Within ML-r²SCAN+rVV10, a (001) slab of In4PbBi3 in #99 is found to have a surface energy per unit area of 0.42 J m⁻².